crystal, method, remark, result
"Cc Cu2SiSe3(010)/P2_1/c barium orthotitanate (10-1), fit 2", ML-r2SCAN+rVV10 with HSE06 band edges, -, valence band offset (Cu2SiSe3 relative to Ba2TiO4) 2.87 eV
I4/mmm praseodymium oxytelluride (101)/P2_1/c Ba3P14(10-1), ML-r2SCAN+rVV10 with HSE06 band edges, 4f levels left out, valence band offset (Pr2O2Te relative to Ba3P14) 1.08 eV
Fm-3m rubidium selenide (111)/Ibam silicon disulfide (100), ML-r2SCAN+rVV10 with HSE06 band edges, -, valence band offset (Rb2Se relative to SiS2) 3.03 eV
"Fm-3m lithium fluoride (100)/P4_2/mnm germanium dioxide (110), fit 3", ML-r2SCAN+rVV10 with HSE06 band edges, -, valence band offset (LiF relative to GeO2) -1.54 eV
P4/nmm CaHI(001) on Imm2 SrSi6N8(110), ML-r2SCAN+rVV10 with HSE06 band edges, -, valence band offset (CaHI relative to SrSi6N8) -0.27 eV
F-43m CuBr(110) on P3121 GeO2(10-11), ML-r2SCAN+rVV10 with HSE06 band edges, -, valence band offset (CuBr relative to GeO2) 3.38 eV
P63/mmc InSe(0001) on I4/mmm Ba2ZrS4(001), ML-r2SCAN+rVV10 with HSE06 band edges, -, valence band offset (InSe relative to Ba2ZrS4) -0.41 eV
"Cmcm KCuO2(010) on Fm-3m BaO(100), fit 2", ML-r2SCAN+rVV10 with HSE06 band edges, -, valence band offset (KCuO2 relative to BaO) -1.31 eV
"R-3c LaAlO3(01-12) on I-42d CuInS2(101), fit 2", ML-r2SCAN+rVV10 with HSE06 band edges, -, valence band offset (LaAlO3 relative to CuInS2) -1.73 eV
F-43m zinc selenide (111)A/R-3m Ba3As2O8(0001), ML-r2SCAN+rVV10 with HSE06 band edges, -, valence band offset (ZnSe relative to Ba3As2O8) 2.85 eV
"C2/c gadolinium niobate (010)/R-3c tellurium trioxide (01-12), fit 2", ML-r2SCAN+rVV10 with HSE06 band edges, 4f levels left out, valence band offset (GdNbO4 relative to TeO3) 0.95 eV
Fm-3m rubidium oxide (100)/P4_2/nmc zirconia(001), ML-r2SCAN+rVV10 with HSE06 band edges, -, valence band offset (Rb2O relative to ZrO2) 4.57 eV
"Cmc2_1 disilicon dinitride oxide (110)/R-3m cadmium cyanamide (01-12), fit 2", ML-r2SCAN+rVV10 with HSE06 band edges, -, valence band offset (Si2N2O relative to CdCN2) -0.62 eV
F-43m BeS(110) on Pnnm InS(010), ML-r2SCAN+rVV10 with HSE06 band edges, -, valence band offset (BeS relative to InS) -0.81 eV
"P4/nmm tungsten trioxide (001)/R-3c alumina(11-23), fit 2", ML-r2SCAN+rVV10 with HSE06 band edges, -, valence band offset (WO3 relative to Al2O3) -1.07 eV
P4/nmm SrTiN2(001)/F-43m cadmium telluride (110), ML-r2SCAN+rVV10 with HSE06 band edges, -, valence band offset (SrTiN2 relative to CdTe) 0.50 eV
P-3m1 SrZn2P2(0001)/P3_121 tellurium(10-10), ML-r2SCAN+rVV10 with HSE06 band edges, -, valence band offset (SrZn2P2 relative to Te) -0.05 eV
Pnma yttrium orthoaluminate (001)/P-3m1 zirconium diselenide (0001), ML-r2SCAN+rVV10 with HSE06 band edges, -, valence band offset (YAlO3 relative to ZrSe2) -1.60 eV
Fm-3m zirconia(110)/P6_3mc cadmium sulfide (10-10), ML-r2SCAN+rVV10 with HSE06 band edges, -, valence band offset (ZrO2 relative to CdS) -1.33 eV
"I4/mmm SnF4(001) on I-42d SiO2(100), fit 3", ML-r2SCAN+rVV10 with HSE06 band edges, -, valence band offset (SnF4 relative to SiO2) -1.16 eV
F-43m aluminum phosphide (100)/P-3m1 CaZn2P2(10-11), ML-r2SCAN+rVV10 with HSE06 band edges, -, valence band offset (AlP relative to CaZn2P2) -0.92 eV
Fm-3m strontium fluoride (111)/Pnma neodymium gallate (001), ML-r2SCAN+rVV10 with HSE06 band edges, 4f levels left out, valence band offset (SrF2 relative to NdGaO3) -2.81 eV
Fm-3m magnesium germanide (110)/I-42d copper indium sulfide (101), ML-r2SCAN+rVV10 with HSE06 band edges, -, valence band offset (Mg2Ge relative to CuInS2) 0.89 eV
Fm-3m lead telluride (100)/I-42m Cu2CdGeTe4(001), ML-r2SCAN+rVV10 with HSE06 band edges, -, valence band offset (PbTe relative to Cu2CdGeTe4) -0.27 eV
Pnnm tetraindium triselenide (010)/P-3m1 zirconium diselenide (0001), ML-r2SCAN+rVV10 with HSE06 band edges, -, valence band offset (In4Se3 relative to ZrSe2) 0.68 eV
Pca2_1 hafnium oxide (110)/P-3m1 Ba5Ta4O15(0001), ML-r2SCAN+rVV10 with HSE06 band edges, -, valence band offset (HfO2 relative to Ba5Ta4O15) 0.67 eV
Pnma strontium indate (001)/P-4m2 InGaP2(100) [zincblende (110)], ML-r2SCAN+rVV10 with HSE06 band edges, -, valence band offset (SrIn2O4 relative to InGaP2) -2.30 eV
P6_3/mmc lanthanum fluoride selenide (0001)/I4/mmm tin(IV) fluoride (001), ML-r2SCAN+rVV10 with HSE06 band edges, -, valence band offset (LaSeF relative to SnF4) 5.33 eV
P-3m1 titanium disulfide (0001)/Immm Sr2PdO3(001), ML-r2SCAN+rVV10 with HSE06 band edges, -, valence band offset (TiS2 relative to Sr2PdO3) 0.52 eV
Cc copper germanium sulfide (010)/I-42d copper indium sulfide (110), ML-r2SCAN+rVV10 with HSE06 band edges, -, valence band offset (Cu2GeS3 relative to CuInS2) 0.44 eV
Cmc2_1 aluminum tetraoxycarbide (110)/Imma magnesium heptaboride (010), ML-r2SCAN+rVV10 with HSE06 band edges, -, valence band offset (Al4CO4 relative to MgB7) -2.33 eV
Pnma bismuth sulfide (100)/P4_2/mnm germanium disulfide (100), ML-r2SCAN+rVV10 with HSE06 band edges, -, valence band offset (Bi2S3 relative to GeS2) 0.41 eV